Compound  Space group  System  Method  Remark  Result
AuB2N3  Imm2, orthorhombic  temperature: 300  ML-r²SCAN  -  isotropic average of the lattice thermal conductivity tensor at 300 K without isotopic disorder (phonon Boltzmann equation, r2SCAN meta-GGA) 65 W/mK
a-SiAlBZnOx (Si:Al:B:Zn = 38:29:24:9)  -  -  ML-r2SCAN+rVV10  a learned potential made the glass  density ρ 2.54 g cm⁻³
cubic calcium (100) contact on trigonal SrZn2P2 (0001)  -  -  ML-r2SCAN+rVV10 with HSE06 band edges  this method failed a lab check  n-type Schottky barrier height 0.53 eV
amorphous SiO2/HfO2 with an oxide layer of 50% C and 50% V  -  -  ML-r²SCAN  a learned potential made the glass; this method failed a lab check; the HfO2 is largely crystalline  threshold voltage shift -0.357 V
Sr2RhO4  I41/acd, tetragonal  -  ML-r²SCAN  -  shear modulus G 60 GPa
amorphous As42Pb58  -  -  ML-r2SCAN+rVV10  a learned potential made the glass  density ρ 7.81 g cm⁻³
amorphous La61Al39 oxynitride with 32% N  -  -  ML-r2SCAN+rVV10  a learned potential made the glass  density ρ 5.37 g cm⁻³
GeB2O5  Pbcn, orthorhombic  -  ML-HSE  -  predicted bandgap 6.02 eV